Estimates from a network trained on simulations for real and hypothetical materials.

According to ML-r2SCAN+rVV10, non-crystalline CuBH (atomic ratio Cu:B:H = 29:41:30, ρ = 2.744 g/cm³) (remark: a learned potential made the glass) has a formation energy of 0.3 eV atom⁻¹.
At the ML-r2SCAN+rVV10 level, non-crystalline Si–B–Ti–O (17.5 at.% Si, 9.4 at.% B, 8 at.% Ti and 65.1 at.% O) (remark: a learned potential made the glass) shows a formation energy of -2.9 eV atom⁻¹.
According to ML-r2SCAN+rVV10, amorphous C78H22 at 2.476 g/cm³ (remark: a learned potential made the glass) has a formation energy of 0.4 eV atom⁻¹.
According to ML-r2SCAN+rVV10, non-crystalline Al–W–O (16.5 at.% Al, 14.7 at.% W and 68.8 at.% O) (remark: a learned potential made the glass) has a formation energy of -2.6 eV atom⁻¹.